Crystal; Theory; Remark; Electron injection barrier [eV]
LaPb3(110)/InGaZnO4(11-20) Schottky contact; ML-r2SCAN+rVV10 with HSE06 band edges; this method failed a lab check; -0.08
Fm-3m Ag(111) on Cmcm InVO4(011); ML-r2SCAN+rVV10 with HSE06 band edges; this method failed a lab check; 1.34
HoHg(110)/CaGeN2(001) Schottky contact; ML-r2SCAN+rVV10 with HSE06 band edges; "this method failed a lab check; 4f levels left out"; 1.99
Pmmn Cu3Sn(100) on P-3m1 Nd2O2S(0001); ML-r2SCAN+rVV10 with HSE06 band edges; "this method failed a lab check; 4f levels left out"; 1.66
NdPt2(111)/HfS3(001) Schottky contact; ML-r2SCAN+rVV10 with HSE06 band edges; "this method failed a lab check; 4f levels left out"; 0.10
PdCoO2(01-12)/Sr3BiN(110) Schottky contact; ML-r2SCAN+rVV10 with HSE06 band edges; this method failed a lab check; 0.91
PdTe(10-10)/CaO(100) Schottky contact; ML-r2SCAN+rVV10 with HSE06 band edges; this method failed a lab check; 4.14
P63/mmc Dy(10-10) on P4/nmm AgLaOS(102); ML-r2SCAN+rVV10 with HSE06 band edges; "this method failed a lab check; 4f levels left out"; 0.19